# Machine-learning estimates for possibly hypothetical materials (not first-principles results)

| crystal | space group | system | method | remark | result |
|---|---|---|---|---|---|
| P4/mmm MnIr(110) on P63/mmc Pt2B(0001) | - | - | ML-r2SCAN+rVV10 | this method failed a lab check | work of separation (WoS) 4.4 J/m^2 |
| rhombohedral Nd2InTe | R-3m | (10-17) surface | ML-r2SCAN+rVV10 | - | work function Φ 3.5 eV |